Rough figures, taken from calculations and perturbed at random

| compound | space group | case | functional | remark | result |
|---|---|---|---|---|---|
| β-Ga2O3 | C2/m | Li on Ga's site next to a vacancy of O | approximate HSE | - | (2+/+) thermodynamic transition level above the valence band edge 0.42 eV |
| alpha-Al2O3 | R-3c | C on Al's site next to La on Al's site | approximate HSE | - | (-/2-) thermodynamic transition level above the valence band edge 6.23 eV |
| hexagonal lanthanum oxide | - | N–vacancy defect pair (N_O–V_O) | approximate HSE | the host may rearrange around N_O–v_O(+8); N_O–v_O(+8) may not be converged; N_O(+6) may not be converged; a level of N_O–v_O may be missing | pairing energy for N_O•••••• + V_O•• -> (N_O–V_O)•••••••• (positive means attraction) -0.4 eV |
| 4H-silicon carbide | - | P–F defect pair (P_C–Fᵢ) | approximate HSE | P_C–F_i(+2) is lower with its parts further apart | (2+/0) thermodynamic transition level above the valence band edge -0.09 eV |
| monoclinic HfO2 | P21/c | Hf vacancy | approximate HSE | the host may rearrange around v_Hf(0); the host may rearrange around v_Hf(-1) | (0/-) thermodynamic transition level above the valence band edge 2.06 eV |
| gallium nitride | - | In–Mn defect pair (In_Ga–Mn_Ga) | approximate HSE | - | (0/-) thermodynamic transition level above the valence band edge 1.64 eV |
| alpha-quartz silica | - | Al–Mg defect pair (Al_Si–Mg_Si) | approximate HSE | the host may rearrange around Mg_Si(0) | pairing energy for Al_Si′ + Mg_Si× -> (Al_Si–Mg_Si)′ (positive means attraction) 0.46 eV |
| HZO | #7 | C–La defect pair (C_O–La_Hf), an ordered alloy | approximate HSE | - | (-/3-) thermodynamic transition level above the valence band edge 3.42 eV |
| α-beryllium oxide | - | B–Li defect pair (B_Be–Li_Be) | approximate HSE | some electrons of B_Be–Li_Be(-4) may be the host's own; B_Be–Li_Be(-4) may not be converged; B_Be–Li_Be(-6) can rearrange into a lower defect; some electrons of B_Be–Li_Be(-6) may be the host's own; B_Be–Li_Be(-6) may not be converged | (4-/6-) thermodynamic transition level above the valence band edge 9.18 eV |
| gallium phosphide | - | Cd–vacancy defect pair (Cd_Ga–V_P) | approximate HSE | v_P can rearrange into a lower defect | pairing energy for Cd_Ga′ + V_P••• -> (Cd_Ga–V_P)•• (positive means attraction) 1.32 eV |
| monoclinic zirconia | - | Y–Y defect pair (Y_Zr–Y_Zr) | approximate HSE | - | pairing energy for Y_Zr′ + Y_Zr′ -> (Y_Zr–Y_Zr)′′ (positive means attraction) 0.1 eV |
| aluminum nitride | - | Ga–Y defect pair (Ga_Al–Y_Al) | approximate HSE | - | pairing energy for Ga_Al× + Y_Al• -> (Ga_Al–Y_Al)• (positive means attraction) -0.21 eV |